Rough figures, taken from calculations and perturbed at random

crystal & symmetry & system & functional & remark & result \\
\hline
theta-Al2O3 & C2/m & Hf on Al's site next to a vacancy of Al & approximate hybrid DFT (HSE06) & v_Al(-3) may not be converged & binding energy (positive if they attract) (Fermi level at the conduction band's bottom) -0.13 eV \\
α-quartz germanium dioxide & P3$_{1}$21 & aluminum on the germanium site adjacent to yttrium on the germanium site (Al$_{\mathrm{Ge}}$–Y$_{\mathrm{Ge}}$) & approximate hybrid DFT (HSE06) & Al_Ge–Y_Ge can rearrange into a lower defect; Y_Ge can rearrange into a lower defect & binding energy (positive if they attract) (Al_Ge(-1) + Y_Ge(-1) → Al_Ge–Y_Ge(-2)) -1.01 eV \\
ferroelectric orthorhombic hafnium oxide & - & yttrium on the hafnium site adjacent to a vacancy on the oxygen sublattice (Y$_{\mathrm{Hf}}$–V$_{\mathrm{O}}$) & approximate hybrid DFT (HSE06) & - & binding energy (positive if they attract) (Y_Hf(-1) + v_O(-2) → Y_Hf–v_O(-3)) 0.1 eV \\
HfZrO4 & Pc & F on O's site next to Sr on Hf's site, an ordered alloy & approximate hybrid DFT (HSE06) & - & binding energy (positive if they attract) (F_O(+1) + Sr_Hf(-2) → F_O–Sr_Hf(-1)) 0.81 eV \\
rock-salt magnesium oxide & Fm-3m & V$_{\mathrm{Mg}}$-mediated Li$_{\mathrm{Mg}}$ diffusion, charge state -3 & approximate DFT (r2SCAN) & The guest and the vacancy have formal charges of one sign, so they may repel, and be kept together only by the definition & migration barrier (in all three dimensions) 1.44 eV \\
monoclinic gallium oxide & - & carbon on the oxygen site adjacent to chlorine on the oxygen site (C$_{\mathrm{O}}$–Cl$_{\mathrm{O}}$) & approximate hybrid DFT (HSE06) & - & binding energy (positive if they attract) (between neutral defects) 0.68 eV \\
zinc-blende Si$_{0.5}$Ge$_{0.5}$ & - & tin on the germanium site adjacent to a vacancy on the germanium sublattice (Sn$_{\mathrm{Ge}}$–V$_{\mathrm{Ge}}$), ordered alloy phase & approximate hybrid DFT (HSE06) & Sn_Ge–v_Ge(0) can rearrange into a lower defect; Sn_Ge(0) can rearrange into a lower defect; v_Ge(0) can rearrange into a lower defect & binding energy (positive if they attract) (Fermi level at the valence band's top) 0.4 eV \\
β-silicon nitride & P6$_{3}$/m & magnesium interstitial migration, charge state +2 & approximate DFT (r2SCAN) & - & migration barrier (along [0 0 1]) 0.23 eV \\
monoclinic ZrO2 & P21/c & Cl on O's site next to a vacancy of Zr & approximate hybrid DFT (HSE06) & Cl_O–v_Zr can rearrange into a lower defect; v_Zr can rearrange into a lower defect & binding energy (positive if they attract) (Cl_O(+1) + v_Zr(-4) → Cl_O–v_Zr(-3)) 3.01 eV \\
hexagonal lanthanum oxide & P-3m1 & titanium interstitial migration, charge state +4 & approximate DFT (r2SCAN) & The lowest form's or the saddle's largest moves, in the smaller cell and then in HSE06, add up to over 0.8 Å, so HSE06's value is less sure & migration barrier (within the (0 0 1) plane) 0.85 eV \\
hexagonal boron nitride & - & magnesium on the boron site adjacent to silicon on the boron site (Mg$_{\mathrm{B}}$–Si$_{\mathrm{B}}$) & approximate hybrid DFT (HSE06) & - & binding energy (positive if they attract) (Fermi level at mid-gap) 1.51 eV \\
4H-silicon carbide & P6$_{3}$mc & antimony interstitial migration, charge state +3 & approximate hybrid DFT (HSE06) & - & migration barrier (within the (0 0 1) plane) 3.76 eV \\
LiTaO3 & R3c & Cl migration by the interstitial mechanism, rhombohedral, charge +1 & approximate DFT (r2SCAN) & - & migration barrier (in all three dimensions) 1.38 eV \\
wurtzite beryllium oxide & P6$_{3}$mc & fluorine interstitial migration, charge state -1 & approximate DFT (r2SCAN) & - & migration barrier (within the (0 0 1) plane) 0.57 eV \\
CuAu-I ordered InGaAs2 & P-4m2 & S on As's site next to Si on Ga's site, an ordered alloy & approximate hybrid DFT (HSE06) & - & binding energy (positive if they attract) (Fermi level at mid-gap) -0.76 eV \\
bixbyite indium oxide & Ia-3 & V$_{\mathrm{O}}$-mediated N$_{\mathrm{O}}$ diffusion, charge state +1 & approximate DFT (r2SCAN) & - & migration barrier (in all three dimensions) 1.76 eV \\
hafnon (hafnium silicate) & - & lanthanum on the hafnium site adjacent to hydrogen at an interstitial site (La$_{\mathrm{Hf}}$–H$_{\mathrm{i}}$) & approximate hybrid DFT (HSE06) & - & binding energy (positive if they attract) (between neutral defects) 5.92 eV \\
zinc-blende gallium arsenide & F-43m & beryllium on the gallium site adjacent to a vacancy on the arsenic sublattice (Be$_{\mathrm{Ga}}$–V$_{\mathrm{As}}$) & approximate hybrid DFT (HSE06) & v_As can rearrange into a lower defect & binding energy (positive if they attract) (between neutral defects) 0.93 eV \\
cubic yttrium oxide & Ia-3 & germanium on the yttrium site adjacent to nitrogen on the oxygen site (Ge$_{\mathrm{Y}}$–N$_{\mathrm{O}}$) & approximate hybrid DFT (HSE06) & - & binding energy (positive if they attract) (Ge_Y(+1) + N_O(0) → Ge_Y–N_O(+1)) 0.88 eV \\
quartz (silica) & P3$_{2}$21 & carbon on the oxygen site adjacent to carbon on the oxygen site (C$_{\mathrm{O}}$–C$_{\mathrm{O}}$) & approximate hybrid DFT (HSE06) & the host may rearrange around C_O–C_O(+2) & transition level above valence band (+2/0) 1.47 eV \\
2H-aluminum nitride & - & beryllium on the aluminum site adjacent to calcium on the aluminum site (Be$_{\mathrm{Al}}$–Ca$_{\mathrm{Al}}$) & approximate hybrid DFT (HSE06) & - & binding energy (positive if they attract) (Be_Al(-1) + Ca_Al(0) → Be_Al–Ca_Al(-1)) 0.8 eV \\
cubic diamond (carbon) & - & germanium-vacancy complex (Ge$_{\mathrm{C}}$–V$_{\mathrm{C}}$) & approximate hybrid DFT (HSE06) & - & transition level above valence band (-1/-2) 2.95 eV \\
monoclinic IGZO & P2/m & tin on the indium site adjacent to tungsten on the indium site (Sn$_{\mathrm{In}}$–W$_{\mathrm{In}}$), ordered alloy phase & approximate hybrid DFT (HSE06) & - & binding energy (positive if they attract) (Sn_In(+1) + W_In(+1) → Sn_In–W_In(+2)) -0.42 eV \\
wurtzite gallium nitride & P6$_{3}$mc & cobalt interstitial migration, charge state +1, unpaired electrons: 2 & approximate DFT (r2SCAN) & - & migration barrier (within the (0 0 1) plane) 1.78 eV \\